Task: estimate the ML-r²SCAN+rVV10 result for C4H6N4O4 (P-1, #2).
Answer: compression modulus 21.1 GPa